Estimates from a network trained on simulations (not calculations).

ML-r²SCAN+rVV10 predicts that amorphous 81.7La2O3·10.6Y2O3·7.7BaO (remark: a learned potential made the glass) has a mass density of 6.03 g/cm^3.
ML-r²SCAN+rVV10 gives a (0001) slab of Au3RbSe2 (P-3m1) an ionization energy of 4.02 eV.
ML-r²SCAN+rVV10 with HSE06 band edges gives LaAlO3(10−10) covered by Cd(0001) a Schottky barrier to the conduction band of 1.48 eV.
ML-HSE06 gives a boron antisite on the nitrogen site in K3BN2 (P21/c) (remark: further charges may be stable) an E(+/0) - E_VBM of 0.55 eV.
ML-r2SCAN gives Cs2VSe3 (Pmmm) an estimated bandgap of 0.73 eV.
ML-HSE06 predicts that Ag9AcB2O12 (Pm-3n) has an estimated bandgap of 0.00 eV.
ML-r²SCAN and HSE06 predicts that MgLa2K2B4O12 (I-42d) has a total (electronic + ionic) dielectric constant of 9.3.
ML-r2SCAN gives Cu5Sn6Nb (Cmme) a Drude plasma energy ħΩ_p of 4.11 eV.
ML-r²SCAN+rVV10 with HSE06 band edges predicts that Nd2O2Te(101) [I4/mmm] on a LaYO3(100) [Pnma] substrate (remark: 4f levels left out) has a valence band lineup (Nd2O2Te measured from LaYO3) of 2.43 eV.
ML-r²SCAN+rVV10 gives a (100) slab of Ce3CuO7 (P21/m) an ionization energy of 6.03 eV.
ML-HSE06 predicts that BiMgBaF7 (C2) has an electronic dielectric constant of 2.42.
ML-r2SCAN gives a neutral manganese vacancy in AlMn6Ge (P4/mmm) (manganese-rich environment) a defect formation enthalpy ΔHf of 1.27 eV.
ML-r2SCAN predicts that CoBa2N2 (I4/mmm) has an electronic dielectric constant of 6.87.
ML-r²SCAN+rVV10 with HSE06 band edges predicts that P63/mcm Hf5Al3N(0001) on Pbam Pb3O4(110) (remark: this method failed a lab check) has a Schottky barrier to the conduction band of 0.10 eV.
ML-r2SCAN gives indium in tantalum at 800 K a Gibbs energy of GB segregation of -0.35 eV.
ML-r2SCAN predicts that a (103) slab of PtHf2 (Pnma) has a specific surface energy of 2.01 J/m^2.
ML-r2SCAN gives Cu3Nb2Na3As3O17 (P21/c) a modulus of rigidity of 44.4 GPa.
ML-r2SCAN gives ruthenium in palladium at 400 K a Gibbs energy of GB segregation of -0.17 eV.
ML-r²SCAN+rVV10 with HSE06 band edges gives SrZn2P2(0001) [P-3m1] on a Ca2SiO4(010) [Pnma] substrate a valence band lineup (SrZn2P2 measured from Ca2SiO4) of 3.16 eV.
ML-HSE06 predicts that ZrScF7 (P21) has an electronic dielectric constant of 2.25.
ML-r²SCAN with hybrid band edges predicts that a-Al0.7P0.3O1.8 deposited on monolayer WS2 (remark: a learned potential made the glass; this method failed a lab check) has a conduction-edge offset (Al0.7P0.3O1.8 minus WS2) of 2.21 eV.
ML-r²SCAN with HSE06 band edges predicts that a native oxygen interstitial in calcium-ferrite-type Cr2CaO4 (in the growth regime where the defect forms most readily) (remark: further charges may be stable) has an energy of defect formation with the Fermi level at the gap centre of 3.40 eV.
ML-r²SCAN+rVV10 with HSE06 band edges predicts that Mo(110) [Im-3m] on Ag2SeO4(001) [Fddd] (remark: this method failed a lab check) has a Schottky barrier to the conduction band of 0.20 eV.
ML-r²SCAN+rVV10 predicts that a neutral Te vacancy in Sn5TeS4 (Cc) (Te-rich) has a defect formation enthalpy ΔHf of 1.96 eV.
ML-r2SCAN gives YZr2Zn6 (P6/mmm) an estimated bandgap of 0.00 eV.
ML-r2SCAN gives Mo2LuCsO8 (P-3m1) a conduction-band effective mass of 1.71 m₀.
ML-r²SCAN+rVV10 predicts that amorphous Si44N22H34 (at.%, 2.243 g/cm3) (remark: a learned potential made the glass) has a formation energy of -0.31 eV/atom.
ML-r2SCAN predicts that Sn3Cu2Sr3Ba3Ge3 (P-31m) has a Drude plasma energy ħΩ_p of 1.92 eV.
ML-r²SCAN+rVV10 with HSE06 band edges gives a holmium atom occupying a gold lattice site in Au2Se3O10 (Cmc21) (remark: further charges may be stable; 4f levels left out) an E(0/−) - E_VBM of 2.55 eV.
ML-r²SCAN+rVV10 gives Pm-3m YPd3(111) on Pnnm OsSb2(010) (remark: this method failed a lab check) a work of separation W_sep of 2.23 J/m^2.
ML-HSE06 predicts that amorphous 93SiO2·4.8Ta2O5·2.1Sc2O3 (remark: a learned potential made the glass) has an estimated band gap including tail states of 5.71 eV.
an ML model of a dielectric-dependent hybrid + spin-orbit coupling gives the KNbO3/Ca0.5Sr0.5HfO3 interface, (001) orientation, at the in-plane lattice constant of NdGaO3 (remark: this method failed a lab check) a conduction band lineup (Sr0.5Ca0.5HfO3 measured from KNbO3) of 3.25 eV.